{"compound": "Pt4IrRh5 (001)", "space_group": "P4/mmm, no. 123", "method": "ML-r2SCAN", "surface energy σ [J/m2]": 2.16}